Machine-learning estimates, not calculations

formula; method; remark; result
Fd-3m Fe3O4(100) on Pnma SrNbO3(010); estimated r2SCAN+rVV10; -; work of separation (WoS) 2.74 J m-2
cubic lithium telluride (111) grown on tetragonal lanthanum fluorosulfide (001); estimated r2SCAN+rVV10; -; work of separation (WoS) 0.5 J m-2
P6/mmm NbAu2(10-10) on P-4m2 AlInAs2(100) [zincblende (110)]; estimated r2SCAN+rVV10; this method failed a lab check: work of separation; work of separation (WoS) 2.26 J m-2
orthorhombic platinum silicide (100) grown on cubic triiron aluminide (111); estimated r2SCAN+rVV10; -; work of separation (WoS) 4.36 J m-2
hexagonal magnesium diboride (10-10) grown on rhombohedral barium hexafluorogermanate (01-12); estimated r2SCAN+rVV10; this method failed a lab check: work of separation; work of separation (WoS) 1.07 J m-2
cubic copper(111) grown on hexagonal tungsten carbide (10-10); estimated r2SCAN+rVV10; -; work of separation (WoS) 3.62 J m-2
hexagonal vanadium aluminum carbide (10-10) grown on cubic indium monotelluride (100); estimated r2SCAN+rVV10; -; work of separation (WoS) 1.08 J m-2
orthorhombic dinickel germanide (100) grown on tetragonal indium(001); estimated r2SCAN+rVV10; -; work of separation (WoS) 2.02 J m-2
tantalum nitride (11-20) (P-6m2) grown on orthorhombic palladium monogermanide (101); estimated r2SCAN+rVV10; -; work of separation (WoS) 2.8 J m-2
monoclinic Nb2Se(001) grown on tetragonal titanium aluminide (110); estimated r2SCAN+rVV10; -; work of separation (WoS) 1.71 J m-2
hexagonal tantalum diboride (10-11) grown on monoclinic Ba2ZnO3(001); estimated r2SCAN+rVV10; this method failed a lab check: work of separation; work of separation (WoS) 1.2 J m-2
Fm-3m Al(111) on Fm-3m CoSi2(110); estimated r2SCAN+rVV10; -; work of separation (WoS) 2.67 J m-2
CuPd(110) on a Fe2P-type palladium silicide (11−21) substrate; estimated r2SCAN+rVV10; this method has passed no lab check, and failed one on pairs that react; interfacial cleavage energy 3.25 J m-2
cubic strontium sulfide (100) grown on tetragonal cadmium silicon arsenide (101); estimated r2SCAN+rVV10; -; work of separation (WoS) 0.36 J m-2
lead(001) on an orthorhombic perovskite-type sodium tantalate (001) substrate; estimated r2SCAN+rVV10; this method failed a lab check: a work of adhesion's change between two substrates; interfacial cleavage energy 0.37 J m-2
cubic lanthanum tristannide (100) grown on cubic lithium sulfide (111); estimated r2SCAN+rVV10; this method failed a lab check: work of separation; work of separation (WoS) 0.57 J m-2
rhombohedral Ca2AsI(0001) grown on rhombohedral boron(10-11); estimated r2SCAN+rVV10; -; work of separation (WoS) 0.54 J m-2
hexagonal silicon nitride (10-10) grown on cubic cadmium oxide (100); estimated r2SCAN+rVV10; -; work of separation (WoS) 2.13 J m-2
tetragonal copper gallium sulfide (101) grown on orthorhombic indium oxyfluoride (011); estimated r2SCAN+rVV10; -; work of separation (WoS) 0.79 J m-2
hexagonal CaIn2P2(0001) grown on cubic cesium tellurium bromide (111); estimated r2SCAN+rVV10; -; work of separation (WoS) 0.99 J m-2
CuPd(110) on Ti-ended Ti2SC(0001) (211 MAX structure); estimated r2SCAN+rVV10; this method has passed no lab check, and failed one on pairs that react; interfacial cleavage energy 4.65 J m-2
Pm-3m SrHg(110) on Fm-3m Rh(110); estimated r2SCAN+rVV10; -; work of separation (WoS) 3.15 J m-2
hexagonal Zr2InN(0001) grown on tetragonal silver gallium telluride (103); estimated r2SCAN+rVV10; this method failed a lab check: work of separation; work of separation (WoS) 2.53 J m-2
Pm-3m NdB6(111) on Pm-3m YbIn(111); estimated r2SCAN+rVV10; -; work of separation (WoS) 1.69 J m-2
Pm-3m Sc3InN(100) on Fd-3m Si(100); estimated r2SCAN+rVV10; this method failed a lab check: work of separation; work of separation (WoS) 2.54 J m-2
cubic calcium fluoride (110) grown on tetragonal InGaSb2(100) [zincblende (110)]; estimated r2SCAN+rVV10; -; work of separation (WoS) 0.3 J m-2
hexagonal tungsten carbide (10-10) grown on cubic zirconia(110); estimated r2SCAN+rVV10; this method failed a lab check: work of separation; work of separation (WoS) 1.5 J m-2
hexagonal tantalum disilicide (0001) grown on cubic silver(111); estimated r2SCAN+rVV10; -; work of separation (WoS) 2.5 J m-2
P-6m2 WC(10-10) on Fm-3m PbS(110); estimated r2SCAN+rVV10; this method failed a lab check: work of separation; work of separation (WoS) 1.07 J m-2
Fm-3m LiH(100) on Pa-3 RuTe2(100); estimated r2SCAN+rVV10; -; work of separation (WoS) 0.36 J m-2
osmium(0001) on a silica(111) (α-cristobalite type) substrate; estimated r2SCAN+rVV10; this method failed a lab check: a work of adhesion's change between two substrates; interfacial cleavage energy 0.94 J m-2
CuPd(110) on a TaN-terminated ε-Fe2N-type ditantalum nitride (10−11) substrate; estimated r2SCAN+rVV10; this method has passed no lab check, and failed one on pairs that react; interfacial cleavage energy 3.16 J m-2